Compound	Space group	System	Method	Remark	Result
MgZnSe₂	Pna2₁	aluminum atom occupying a zinc lattice site, under the most favorable growth conditions for the defect	ML-r²SCAN+rVV10 with HSE06 band edges	further charges may be stable	formation energy with Fermi level in mid gap -0.37 eV
Ca₂NbN₃	C2/c	nitrogen vacancy, under the most favorable growth conditions for the defect	ML-r²SCAN with HSE06 band edges	further charges may be stable	formation energy with Fermi level in mid gap 0.13 eV
AgGdMnSe₃	Cmcm	-	ML-r²SCAN+rVV10	without LO-TO splitting	highest zone-center phonon frequency 214 cm⁻¹
yttrium silicon aluminum oxide glass (Si/(Y+Si+Al) = 0.35, Al/(Y+Si+Al) = 0.22)	-	-	ML-HSE	a learned potential made the glass	predicted gap with tail states 5.59 eV
Ba₂YCu₄O₈	Cmmm	-	ML-r²SCAN	-	formation energy -1.88 eV per atom
Zr₈TaFe₂₈Sb₈	P3m1	-	ML-r²SCAN	-	formation energy -0.18 eV per atom
RbPdF₅	Imma	-	ML-HSE	-	electronic permittivity 2.59
Ca₂Ti₃O₈	C2/m	-	ML-r²SCAN	-	hole mass 2.68 m_e
CdZnSi2P4	I-4	-	ML-r²SCAN	-	static dielectric constant 11.6
LaNb3O9	P21/m	neutral Nb vacancy, Nb-rich	ML-r²SCAN	-	formation energy 13.53 eV
Pt₂MnSn	Fm3̄m	neutral platinum vacancy, μ_Pt at the Pt-rich limit	ML-r²SCAN	-	formation energy 0.47 eV
amorphous Bi40Sn38K22 oxide	-	-	ML-r²SCAN+rVV10	a learned potential made the glass	Young's modulus 53 GPa
C5H10N7NaO2	P-1	(100) surface, from the bulk band edges	ML-HSE	-	ionization potential 7.29 eV
La₄Cr₂O₃S₆	C2	(131) slab, from the bulk band edges	ML-HSE	-	ionization potential 5.44 eV
tellurium bismuth lead zirconium oxide glass (Bi/(Te+Bi+Pb+Zr) = 0.28, Pb/(Te+Bi+Pb+Zr) = 0.2, Zr/(Te+Bi+Pb+Zr) = 0.17)	-	-	ML-r²SCAN	a learned potential made the glass	static dielectric constant 21.5
Y₄InC₂Bi	Pmmn	-	ML-r²SCAN	-	plasma frequency 3.21 eV